Machine-learning estimates, not calculations

rhombohedral LaCuO₃ (01-12)/cubic BeS (100) interface; surrogate r²SCAN+rVV10 (remark: this method failed a lab check: work of separation); work of separation: 2.25 J/m²
cubic TmMg (110)/bcc Na (111) interface; surrogate r²SCAN+rVV10; work of separation: 0.89 J/m²
Pm-3m HfRu(111) on C2/c ZrMo2O8(20-1); surrogate r²SCAN+rVV10 (remark: this method failed a lab check: work of separation); work of separation: 2.67 J/m²
film of Zr (0001) on Ta-terminated tungsten carbide-type TaN (10−12); surrogate r²SCAN+rVV10 (remark: this method has passed no lab check, and failed one on pairs that react); work of separation: 3.88 J/m²